copper in P6$_3$/mmc, No. 194, platinum dissolved at low concentration | ML-DFT-r2SCAN | heat of solution from its element: -0.53 eV
film of Fe (110) on TiAl-terminated Ti$_3$AlN (111) | ML-r²SCAN+rVV10 (remark: this method failed a lab check) | work of separation: 4.90 J/m²